crystal & space group & functional & remark & result \\
\hline
F14 Mg1 Pt1 Rb2 Re1 & R-3 & ML-r²SCAN & - & largest spin magnetic moment in an atom-centered sphere 0.66 μ_B \\
ZrCu$_{5}$/ZnO(0001) contact & - & ML-r²SCAN with HSE06 band edges & this method failed a lab check & hole injection barrier 3.22 eV \\
ordered YFe$_{4}$Mo$_{7.5}$W$_{7.5}$ & P-1 & ML-r²SCAN & - & mean imaginary part of the interband dielectric function from 800 to 2500 nm 59.2 \\
Cs1 Hg1 S1 & Cmmm & ML-r²SCAN+rVV10 and r²SCAN & - & binding energy of the hole polaron 57 meV \\